Zn2SnS4 (P4_122), missing Sn atom (VSn) by ML-r²SCAN with HSE06 band edges (remark: further charges may be stable) → ε(−1/0) − Ev 1.5 eV
Ca5Bi3F (I4/mcm), substitutional Se on the F site (SeF) by ML-DFT-HSE06 (remark: further charges may be stable) → ε(−1/0) − Ev 0.0 eV